Estimates, from a fitted model

# ML-estimated volume per atom [Å³]; ML-estimated thermal conductivity k [W/(m K)]; ML-estimated elastic modulus E [gigapascals]; ML-estimated modulus of rigidity [GPa]; ML-estimated Debye θ [K]
Co₃W₂P₄O₁₀F₁₀: 14.08, 2.21, 52, 20.8, 290
Rb₂SbCl₃H₂: 27.3, 0.67, 14.4, 5.6, 153
C₁₃H₆F₃I₂O: 13.60, 2.51, 11.3, 4.48, 191
SbBr3Cl8: 30.8, 0.99, 10.9, 4.23, 126
Ga₅RhO₉: 10.45, 5.7, 216, 80, 536
AgTmSnTe₄: 31.0, 0.61, 39.3, 15.2, 156
AgP₃H₁₀N₂O₁₀: 9.80, 0.97, 30.0, 11.7, 325
DyV₁₂ [I4/mmm, #139]: 15.00, 13.6, 106, 41.9, 345
NdSmPd: 26.6, 6.1, 46.0, 16.4, 163
Na4Sc2Ge4O13: 13.00, 3.35, 103, 39.5, 464
Na₂.₀₇Lu₀.₀₃Y₀.₉₇Ag₀.₉₂₈Cl₆: 25.3, 0.59, 24.3, 9.3, 200
Sr₂Cd₃(BrO)₂: 22.3, 1.49, 59, 22.8, 203
Cu₃In₂Pt₁₀: 14.95, 51, 180, 66, 250
Sr₂YWO₆: 13.93, 2.53, 166, 64, 433
Tl₄CoSe₄: 27.4, 0.371, 26.0, 9.7, 126
HfBi: 24.6, 9.5, 116, 44.6, 199
K₂In₂S₇: 25.9, 1.17, 31.5, 12.2, 215
DyRhAs: 18.51, 6.6, 143, 55, 260
K₂FeN₆SC₆ [P1̄, #2]: 18.19, 2.14, 26.0, 10.3, 254
Y2MgNi2: 20.6, 18.0, 75, 27.2, 278
K5SmPb6O8: 22.1, 0.84, 42.2, 16.5, 192
CsHoCdSe₃: 30.9, 0.84, 38.3, 15.0, 164
Co₃H₁₆C₄Se₄K₄: 13.52, 1.50, 25.0, 9.7, 239
Nb₂Cr₂S₁₁B₂: 18.87, 3.04, 65, 27.6, 317